{"formula": "crystalline Zr3WC4/amorphous HfO2 interface, interfacial oxygen 7 nm⁻²", "xc": "ML-r²SCAN", "remark": "a learned potential made the glass; this method failed a lab check", "gate electrode EWF [eV]": 3.87}